None of the values below was calculated or measured; each is a machine-learned estimate of what the named method would yield. Some random noise has been added.

The table lists the ML-predicted HSE06 vacancy-dopant cluster binding energy (amount by which the neutral cluster lies below all its isolated neutral parts) for a vacancy with one Mg and one Sb on neighbouring lattice sites in Ge as 3.6 eV.
For a system consisting of the nearest-neighbour pair of the B interstitial and a single C atom replacing Si in SiGe (F-43m) (remark: all defects neutral), the ML-predicted HSE06 binding energy is 2.37 eV.
In ML-predicted r2SCAN, the segregation energy per atom (most stable interface position minus a position inside the semiconductor) associated with As substituting for Ge sitting between the NiGa film and the Ge(001) surface (remark: an idealized interface) is -1.2 eV.
With ML-predicted HSE06, the binding energy (cost of moving the two defects far apart, all species neutral) for Ta on the Ge sublattice with Se substituting for Ge as its nearest neighbour in SiGe is 0.9 eV.
The bulk-to-interface segregation energy that ML-predicted r2SCAN assigns to the LaTe/SiGe(001) interface with Se substituting for Si (remark: an idealized interface) is -1.66 eV.
The ML-predicted HSE06 data give the attachment energy (one extra neutral interstitial joining a neutral cluster, positive if bound) for a vacant site bordered by four N in substitutional positions in Ge (Fd-3m) with a single Hf interstitial attached as 3.47 eV.
The value we adopt for the ML-predicted r2SCAN segregation energy (minimum dopant energy over interface sites minus its energy within the semiconductor) of substitutional C located at the Si(111)/Hf5Ge3 boundary (remark: an idealized interface) is about -2.4 eV.
The separation energy per unit area (after relaxation, impurity kept on the side that minimizes the energy) obtained with ML-predicted r2SCAN+rVV10 for Ta(110) on HfO2(101) (tetragonal zirconia structure) with H at an areal density of 13.4 nm^-2 trapped beneath the film (remark: this method failed a lab check: a work of adhesion's change between two substrates) is about 1.0 J/m2.
Using ML-predicted r2SCAN, we find that the relaxed work of separation for Ir(111) on baddeleyite-type ZrO2(111) with C at a coverage of 2/3 ML where the two meet (remark: not checked against measurements) is 0.56 J/m².
Estimated relaxed work of separation for the Ag(111)/W-ended WC(0001) (tungsten carbide structure) stack with 1.2e15 atoms/cm² of F between the layers (remark: not checked against measurements) (ML-predicted r2SCAN): 0.1 J/m².
At the ML-predicted r2SCAN+rVV10 level, the interfacial work of separation (both surfaces relaxed, impurity retained by the one that binds it more strongly) for Y(0001) deposited over 8.2e14 H atoms per square centimetre on Ta-ended Ta2B(001) (CuAl2 structure) (remark: this method has passed no lab check, and failed one on pairs that react) is 2.5 J/m2.
The pair binding energy obtained with ML-predicted HSE06 for one Sr atom in place of a host Si atom adjacent to one Sb atom in place of a host C atom in 3C-SiC (remark: all defects neutral) is 1.31 eV.
The ML-predicted r2SCAN result for the segregation energy of one Be atom in place of a host Si atom where amorphous La0.6Sc0.4O1.5 meets SiGe(001) (remark: an idealized interface; a learned potential made the glass) is about -0.45 eV.
We consider In at a site normally held by Ge in the interfacial region of Mo3Si/Ge(001) (remark: an idealized interface), for which the ML-predicted r2SCAN best-site segregation energy is -1.00 eV.
In ML-predicted HSE06, the pair binding energy associated with Sc occupying one Ti site immediately neighbouring Pt at an interstitial site in anatase TiO2 (remark: all defects neutral) is 3.4 eV.
